Q: What does ML-DFT-r2SCAN give for Mg2SnTi (space group P4/mmm, no. 123)?
A: The plasma frequency is 2.58 eV.

Q: What does ML-r2SCAN+rVV10 and HSE06 give for Br20Li3Na2P2Sb3 (space group P2/m, no. 10)?
A: The static permittivity is 12.1.

Q: What does ML-r2SCAN+rVV10 give for a WC-type ZrTe(11-20)/tetragonal ScVO4(110) junction, lattice match 2 (remark: this method failed a lab check)?
A: The work of separation is 1.46 J/m².

Task: estimate the ML-DFT-r2SCAN result for the AgBaFSe(102) surface (space group P4/nmm, no. 129) (from the bulk band edges).
Answer: ionization energy 4.22 eV

Q: What does ML-r2SCAN with HSE06 band edges give for S_F in barium difluoride (space group Fm-3m, no. 225) (remark: further charges may be stable)?
A: The transition level above valence band (0/-1) is 4.75 eV.

Task: estimate the ML-r2SCAN+rVV10 with HSE06 band edges result for Y on Cd's site in MgCd4S5 (space group R3m) (remark: further charges may be stable).
Answer: transition level above valence band (+1/0) 2.36 eV

Q: What does ML-HSE06+SOC give for ZnTe/CdS0.5625Se0.4375 on InP(110) (remark: this method failed a lab check)?
A: The electron barrier from the first layer into the second is -1.43 eV.

Q: What does ML-r2SCAN with HSE06's shift give for a-P–La–O (20.6 at.% P, 11.1 at.% La and 68.3 at.% O) (remark: a learned potential made the glass; this method failed a lab check)?
A: The estimated Tauc gap is 6.83 eV.